Approximate values from a learned model

bilayer AlGeSe by ML-r2SCAN+rVV10 (remark: this method failed a lab check) => work of adhesion (Wad) 0.241 J/m²
PbTiO3/Pb0.5Sr0.5SnO3 heterojunction, coherently strained to (001)-oriented AgTaO3 by an ML model of a dielectric-dependent hybrid + SOC (remark: this method failed a lab check) => conduction band lineup (Sr0.5Pb0.5SnO3 measured from PbTiO3) 0.48 eV
CaNb2Si3Ti in P6mm by ML-r2SCAN => plasma frequency ωp 2.29 eV
amorphous Al0.59Si0.3Ti0.11Ox by ML-r2SCAN (remark: a learned potential made the glass) => estimated gap with tail states 3.15 eV